ML estimates (not calculations)

amorphous Pb71Si21Se8
functional: ML-r²SCAN+rVV10
remark: a learned potential made the glass
⟨CN⟩: 6

amorphous W66Fe34 (density 2.753 g/cm³)
functional: ML-r²SCAN+rVV10
remark: a learned potential made the glass; the potential biases the coordination
⟨CN⟩: 10

amorphous Si30S70
functional: ML-r²SCAN+rVV10
remark: a learned potential made the glass
⟨CN⟩: 3

amorphous Te78Sb22
functional: ML-r²SCAN+rVV10
remark: a learned potential made the glass
⟨CN⟩: 3

amorphous H46N22Si32 (density 1.859 g/cm³)
functional: ML-r²SCAN+rVV10
remark: a learned potential made the glass; the potential biases the coordination
⟨CN⟩: 3

amorphous Ta37Fe29B34
functional: ML-r²SCAN
remark: a learned potential made the glass
⟨CN⟩: 11

amorphous Co79B15Zn6
functional: ML-r²SCAN
remark: a learned potential made the glass
⟨CN⟩: 12

amorphous Te91Y9
functional: ML-r²SCAN+rVV10
remark: a learned potential made the glass
⟨CN⟩: 3